compound  space group  case  theory  result
Pt4La4K5O16F  I-4  T/K = 300  ML-r2SCAN meta-GGA  phonon thermal conductivity of the isotopically pure crystal 2.87 W/m-K
InZn2OF5  Cmm2  T/K = 300  ML-r2SCAN+rVV10  phonon thermal conductivity of the isotopically pure crystal 3.7 W/m-K
ZnGdAsO  R-3m  T/K = 300  ML-r2SCAN meta-GGA  phonon thermal conductivity of the isotopically pure crystal 6.2 W/m-K
MgSb2Se4  Pnma  T/K = 300  ML-r2SCAN meta-GGA  phonon thermal conductivity of the isotopically pure crystal 0.98 W/m-K
VCo3Se4  R3m  -  ML-r2SCAN+rVV10  average lattice thermal conductivity κ_L at 300 K without isotope scattering (Boltzmann transport equation, r2SCAN) 6.4 W/m-K
Sm4Si2O7S3  I41/amd  T/K = 300  ML-r2SCAN meta-GGA  phonon thermal conductivity of the isotopically pure crystal 1.41 W/m-K
Bi3KO4Br2  Amm2  -  ML-r2SCAN meta-GGA  average lattice thermal conductivity κ_L at 300 K without isotope scattering (Boltzmann transport equation, r2SCAN) 1.81 W/m-K
Hg2GeSe4  I-4  temperature: 300  ML-r2SCAN meta-GGA  average lattice thermal conductivity κ_L at 300 K without isotope scattering (Boltzmann transport equation, r2SCAN) 1.05 W/m-K
Ag2Cu2Ti2Tm2S9  Pc  T/K = 300  ML-r2SCAN+rVV10  phonon thermal conductivity of the isotopically pure crystal 0.71 W/m-K
Ga2ZnZr3LiN7  Cc  -  ML-r2SCAN meta-GGA  average lattice thermal conductivity κ_L at 300 K without isotope scattering (Boltzmann transport equation, r2SCAN) 10.1 W/m-K
Ba6CaZrB6O18  R-3  T/K = 300  ML-r2SCAN meta-GGA  phonon thermal conductivity of the isotopically pure crystal 1.53 W/m-K
MnScGaSe4  P21  at 300 K  ML-r2SCAN meta-GGA  phonon thermal conductivity of the isotopically pure crystal 2.40 W/m-K
RbTh2As2P  P-3m1  temperature: 300  ML-r2SCAN+rVV10  average lattice thermal conductivity κ_L at 300 K without isotope scattering (Boltzmann transport equation, r2SCAN) 3.9 W/m-K
PdHg2Se3  Ama2  temperature: 300  ML-r2SCAN meta-GGA  average lattice thermal conductivity κ_L at 300 K without isotope scattering (Boltzmann transport equation, r2SCAN) 0.65 W/m-K
AlZnAsSe  R3m  -  ML-r2SCAN+rVV10  average lattice thermal conductivity κ_L at 300 K without isotope scattering (Boltzmann transport equation, r2SCAN) 20.0 W/m-K
VO5Y  Pm  T/K = 300  ML-r2SCAN+U  phonon thermal conductivity of the isotopically pure crystal 2.71 W/m-K